Compound  Space group  Functional  Shear modulus of elasticity [GPa]
NaSCN  Pnma  ML-DFT-r2SCAN  8.8
YIrIn6  P4/mmm  ML-DFT-r2SCAN  24.8
LiHf6Bi2Au3  P4122  ML-r2SCAN+rVV10  42.2
Be2CdInHg2Au2  Fm-3m  ML-DFT (LDA)  14.4
Al7Ga7Ge2Mo  Imm2  ML-DFT-r2SCAN  39.4
MnCrWN3  C2221  ML-DFT-r2SCAN  144
La2Al4Ga3Sn  P-4m2  ML-DFT-r2SCAN  27.7
Zr4AlC2  Cmcm  ML-DFT-PBEsol  97